Machine-learning estimates, not calculations

When cadmium(0001)/orthorhombic perovskite-type lanthanum scandate (100) is calculated with ML-predicted r2SCAN+rVV10 (remark: this method failed a lab check: a work of adhesion's change between two substrates), the interfacial cleavage energy is 0.66 J m⁻².

We ran ML-predicted r2SCAN+rVV10 on a tetragonal Mo5Ge3(110)/cubic PtAl(110) junction and found that its work of separation (WoS) is 3.84 J m⁻².